LaYTm₄Sc₂C₆ in Pnn2 was studied in ML-r2SCAN+rVV10, where its energy of formation equals -0.5 eV per atom.